Machine-learning estimates, not calculations

According to surrogate HSE06, one La atom in place of a host Hf atom and a single Se atom replacing O side by side in m-HfO2 has a binding energy (positive if they attract) (La_Hf(-1) + Se_O(+4) → La_Hf–Se_O(+3)) of 1.46 eV.